Neither calculated nor measured, every value below is a machine-learned model's estimate of what the named method would find. Some random noise has been added.

According to ML-r2SCAN+rVV10, the work of separation for the Cu(111)/MoSi-ended Mo3Si(001) (A15 structure) stack with a sheet density of 7.4e14 P atoms per cm² between the layers (remark: this method has passed no lab check, and failed one on pairs that react) equals 2.2 J/m².
For rock salt-type TiN(001) covered first with Cl at 10.1 atoms per nm² and then with Rh(111) (remark: this method has passed no lab check, and failed one on pairs that react), the relaxed adhesion energy (work per area to split the interface, minimized over which surface keeps the impurity) expected from ML-r2SCAN+rVV10 is 1.2 J/m².
Modelling the Au(001)-on-monoclinic tungsten trioxide-type WO3(001) interface carrying O at an areal density of 9.2 nm^-2 (remark: not checked against measurements) with ML-r2SCAN, one finds that the relaxed separation energy per unit area is 0.1 J/m².
For a system consisting of Au(001) on VB(111) (CrB structure) with 11.4 atoms/nm² of S trapped beneath the film (remark: not checked against measurements), the ML-r2SCAN relaxed work of adhesion is 0.51 J/m2.
Note that the ML-r2SCAN+rVV10 interfacial work of separation (both surfaces relaxed, impurity retained by the one that binds it more strongly) for a film of Pb(111) on rock salt-type NaCl(001) with O at a coverage of 0.58 ML at the interface (remark: this method failed a lab check: a work of adhesion's change between two substrates) is 0.4 J/m².
For In(101) on Nb-ended 211 MAX-type Nb2AlC(0001) with O impurities at 2.7e14 cm⁻² trapped beneath the film (remark: not checked against measurements), the work of adhesion (energy per area to part the interface into relaxed surfaces, leaving the impurity where the energy is lower) at the ML-r2SCAN level of theory is 2.06 J/m².
